Task: estimate the ML-r2SCAN meta-GGA result for V$_{12}$Pt$_{3}$As (Pmmm).
Answer: formation energy from the elements -0.48 eV atom⁻¹